{"formula": "Ni₂SnGe", "sg": "P6₃mc", "xc": "ML-r2SCAN", "predicted band gap [eV]": 0.00}
{"formula": "LaPd₅Ge", "sg": "C2/m", "xc": "ML-r2SCAN", "predicted band gap [eV]": 0.00}
{"formula": "NaNi₂Ga₂", "sg": "P4/nmm", "xc": "ML-r2SCAN", "predicted band gap [eV]": 0.00}
{"formula": "Hf4HgAsTe2", "sg": "P2/m", "xc": "ML-r²SCAN+rVV10", "predicted band gap [eV]": 0.00}